Approximate values from a learned model for possibly hypothetical materials:

Within ML-DFT-r2SCAN, KSbTeSe₆ [P312, no. 149] is found to have a G-modulus of 9.4 GPa.
AuHgSeF [Pmma, no. 51] was studied in ML-r2SCAN+U, where its estimated bandgap energy equals 1.05 eV.